Rough figures, taken from calculations and perturbed at random

wurtzite GaN, fluorine in place of one nitrogen atom paired with magnesium at a gallium site / approximate HSE06 / binding energy associated with F_N(+2) + Mg_Ga(-1) → F_N–Mg_Ga(+1): 1.67 eV
baddeleyite-type HfO2, aluminum substituting for hafnium / approximate HSE06 (remark: the host may rearrange around Al_Hf(+1)) / E(+1/0) − E_VBM: 0.2 eV
α-Al2O3, H on interstitial sites carrying total charge -1 / approximate r2SCAN / hopping barrier for long-range diffusion (in all three dimensions): 1.15 eV
HfZrO4 (Pc), nearest-neighbour pair of the O monovacancy and Y substituting for Zr, an ordered alloy / approximate HSE06 / transition level above valence band (+2/+1): 0.24 eV